Estimated by a model fitted to DFT

Task: estimate the surrogate HSE06 result for an empty Si lattice site adjacent to a single K interstitial in 4H-SiC (remark: shallow levels aren't counted).
Answer: ε(0/-1) − E_V 1.63 eV

Q: What does estimated HSE06 give for As in place of one In atom next to a W atom occupying an In site in bixbyite In2O3 (remark: shallow levels aren't counted)?
A: The +5/+3 ionization level above the VBM is 1.24 eV.

Task: estimate the surrogate HSE06 result for a single Zr atom replacing Si immediately neighbouring a single Ti atom replacing Si in beta-Si3N4 (remark: shallow levels aren't counted).
Answer: thermodynamic -1/-2 level above the valence band 4.7 eV

Task: estimate the ML-HSE06 result for substitutional Ta on the In site and the Ge-on-In substitution side by side in zinc-blende InP (remark: shallow levels aren't counted).
Answer: transition level above valence band (+3/+2) 0.7 eV

Task: estimate the ML-estimated HSE06 result for Na at an interstitial site immediately neighbouring Se substituting for Si in diamond cubic Si (Fd-3m) (remark: shallow levels aren't counted).
Answer: +1/0 level, VBM-referenced 1.06 eV

Q: What does ML-HSE06 give for the first-neighbour pair formed by substitutional B on the Al site and the O interstitial in α-Al2O3 (R-3c) (remark: shallow levels aren't counted)?
A: The thermodynamic charge transition level (-2/-4) from the valence band is 7.69 eV.

Task: estimate the surrogate HSE06 result for the nearest-neighbour configuration of one Sn atom in place of a host Zn atom and Y substituting for Zn in wurtzite ZnO (remark: shallow levels aren't counted).
Answer: +2/+1 charge-state transition energy above the VBM 2.08 eV

Q: What does surrogate HSE06 give for Sr substituting for Zr as a nearest neighbour of Mn at an interstitial site in baddeleyite (ZrO2) (remark: shallow levels aren't counted)?
A: The thermodynamic charge transition level (-1/-2) from the valence band is 3.93 eV.